Task: estimate the ML-r²SCAN result for Rb6InP3 (P1).
Answer: static relative permittivity 12.1

Q: What does ML-r²SCAN give for the (010) surface of Ta3C2 (Immm)?
A: The E_surf is 2.25 J/m2.